ML-r2SCAN+rVV10 predicts that a-Sn0.56W0.26In0.18O2.17 (remark: a learned potential made the glass) has an energy of formation of -1.89 eV atom⁻¹.
ML-r2SCAN+rVV10 predicts that amorphous TiO2–SiO2–ZnO (74 mol% TiO2, 14 mol% SiO2, 12 mol% ZnO) (remark: a learned potential made the glass) has an energy of formation of -3.10 eV atom⁻¹.
ML-r2SCAN+rVV10 predicts that a-Hf0.65Si0.17La0.1Al0.08O1.91 (remark: a learned potential made the glass) has an energy of formation of -3.57 eV atom⁻¹.
ML-r2SCAN+rVV10 gives Ta0.63Ge0.37 metallic glass (remark: a learned potential made the glass) an energy of formation of -0.11 eV atom⁻¹.
ML-r2SCAN+rVV10 predicts that amorphous Zr71Cr29 oxide (remark: a learned potential made the glass) has an energy of formation of -3.20 eV atom⁻¹.
ML-r2SCAN+rVV10 gives amorphous B64C21N15 at 3.109 g/cm³ (remark: a learned potential made the glass) an energy of formation of 0.04 eV atom⁻¹.
ML-r2SCAN+rVV10 gives a-Mg0.59Zr0.22Si0.19O1.41 (remark: a learned potential made the glass) an energy of formation of -3.15 eV atom⁻¹.
ML-r2SCAN+rVV10 predicts that a-As0.17Sb0.08Te0.4Se0.35 (remark: a learned potential made the glass) has an energy of formation of 0.03 eV atom⁻¹.
ML-r2SCAN+rVV10 gives amorphous Hf47Ta22Al18Zr13 oxide (remark: a learned potential made the glass) an energy of formation of -3.47 eV atom⁻¹.
ML-r2SCAN+rVV10 predicts that a-Hf0.6Te0.4O2 (remark: a learned potential made the glass) has an energy of formation of -2.66 eV atom⁻¹.
ML-r2SCAN+rVV10 gives a-Zr0.51Y0.23Ta0.14Hf0.12O1.955 (remark: a learned potential made the glass) an energy of formation of -3.64 eV atom⁻¹.
ML-r2SCAN+rVV10 predicts that amorphous Ge-Se-As-Sb (27 at.% Se, 14 at.% As and 10 at.% Sb, balance Ge) (remark: a learned potential made the glass) has an energy of formation of 0.01 eV atom⁻¹.
ML-r2SCAN+rVV10 gives amorphous Si78Li19B3 oxide (remark: a learned potential made the glass) an energy of formation of -2.90 eV atom⁻¹.
ML-r2SCAN+rVV10 gives amorphous silicon niobium barium oxynitride (Nb/(Si+Nb+Ba) = 0.26, Ba/(Si+Nb+Ba) = 0.09, N/(N+O) = 0.77) (remark: a learned potential made the glass) an energy of formation of -1.53 eV atom⁻¹.
ML-r2SCAN+rVV10 predicts that Bi0.55Ta0.45 metallic glass (density 2.053 g/cm³) (remark: a learned potential made the glass) has an energy of formation of 0.28 eV atom⁻¹.
ML-r2SCAN+rVV10 gives amorphous aluminum magnesium oxynitride (Mg/(Al+Mg) = 0.11, N/(N+O) = 0.49) (remark: a learned potential made the glass) an energy of formation of -2.22 eV atom⁻¹.
ML-r2SCAN+rVV10 gives a-Si0.49Ba0.39Al0.12O1.55 (remark: a learned potential made the glass) an energy of formation of -3.20 eV atom⁻¹.
ML-r2SCAN+rVV10 predicts that a-Ti0.41Si0.37Hf0.22O2 (remark: a learned potential made the glass) has an energy of formation of -3.25 eV atom⁻¹.
ML-r2SCAN+rVV10 predicts that a-As0.1Te0.73Se0.17 (remark: a learned potential made the glass) has an energy of formation of 0.11 eV atom⁻¹.
ML-r2SCAN+rVV10 gives a-Pb0.13Ge0.07Se0.8 (remark: a learned potential made the glass) an energy of formation of -0.07 eV atom⁻¹.
ML-r2SCAN+rVV10 predicts that amorphous Zr34H25B41 at 2.305 g/cm³ (remark: a learned potential made the glass) has an energy of formation of -0.39 eV atom⁻¹.
ML-r2SCAN+rVV10 gives a-Si0.45B0.41Al0.14O1.725 (remark: a learned potential made the glass) an energy of formation of -2.81 eV atom⁻¹.
ML-r2SCAN gives Co0.68Sc0.06B0.26 metallic glass (remark: a learned potential made the glass) an energy of formation of -0.06 eV atom⁻¹.
ML-r2SCAN+rVV10 gives amorphous Ge33Sb6S42Te19 (remark: a learned potential made the glass) an energy of formation of -0.15 eV atom⁻¹.
ML-r2SCAN+rVV10 predicts that amorphous Sb12S56Te32 (remark: a learned potential made the glass) has an energy of formation of 0.05 eV atom⁻¹.
ML-r2SCAN+rVV10 gives a-As0.13Te0.26Se0.61 (remark: a learned potential made the glass) an energy of formation of 0.07 eV atom⁻¹.
ML-r2SCAN gives Zn0.84In0.16 metallic glass (remark: a learned potential made the glass) an energy of formation of 0.10 eV atom⁻¹.
ML-r2SCAN+rVV10 predicts that a-B-H (32 at.% H, balance B, density 2.191 g/cm³) (remark: a learned potential made the glass) has an energy of formation of 0.16 eV atom⁻¹.
ML-r2SCAN+rVV10 predicts that a-Ga0.61Zr0.2B0.19O1.6 (remark: a learned potential made the glass) has an energy of formation of -2.45 eV atom⁻¹.
ML-r2SCAN+rVV10 gives amorphous Ge18Sb70Te12 (remark: a learned potential made the glass) an energy of formation of 0.13 eV atom⁻¹.
ML-r2SCAN+rVV10 predicts that a-Ta0.73Zn0.27O2.095 (remark: a learned potential made the glass) has an energy of formation of -2.78 eV atom⁻¹.
ML-r2SCAN+rVV10 predicts that a-P0.62Ba0.22Ge0.08Ti0.08O2.09 (remark: a learned potential made the glass) has an energy of formation of -2.65 eV atom⁻¹.